Approximate values from a learned model for real and hypothetical materials (not first-principles results)

Q: What does ML-HSE06 give for (NH4)2V3O8 (P4bm)?
A: The estimated band gap is 3.1 eV.

Q: What does ML-HSE06 give for Ti2Sr3O7 (Fmm2)?
A: The estimated band gap is 3.8 eV.

Task: estimate the ML-HSE06 result for PbSrF6 (P-1).
Answer: estimated band gap 4.8 eV

Task: estimate the ML-HSE06 result for SnTeO5 (Cc).
Answer: estimated band gap 2.7 eV

Task: estimate the ML-HSE06 result for LiCdRhO3 (Imm2).
Answer: estimated band gap 2.3 eV

Task: estimate the ML-HSE06 result for C2H8Cl2MnN4O2 (Iba2).
Answer: estimated band gap 5.2 eV

Task: estimate the ML-HSE06 result for BiZn2CaAs (P21/m).
Answer: estimated band gap 0.4 eV

Q: What does ML-HSE06 give for Zr2Sc4Si6O19N2 (C2/m)?
A: The estimated band gap is 4.3 eV.

Task: estimate the ML-HSE06 result for Sn2TiSiO6 (R3m).
Answer: estimated band gap 2.5 eV

Q: What does ML-HSE06 give for Cu18SiBi3Ru6 (P63/mcm)?
A: The estimated band gap is 0.0 eV.

Q: What does ML-HSE06 give for CuHf3Ge2P6O24 (P1)?
A: The estimated band gap is 3.5 eV.

Q: What does ML-DD-r²SCANH give for CaLiPO4 (P63)?
A: The estimated band gap is 9.6 eV.

Q: What does ML-HSE06 give for CuMoO9P2 (Pnma)?
A: The estimated band gap is 3.6 eV.

Task: estimate the ML-HSE06 result for SnSc8La7O24 (Pm).
Answer: estimated band gap 2.3 eV

Q: What does ML-HSE06 give for Ta2VBr2Cl4 (R-3m)?
A: The estimated band gap is 1.8 eV.

Q: What does ML-HSE06 give for Nb5Ta5Ge2BC (Pmmm)?
A: The estimated band gap is 0.0 eV.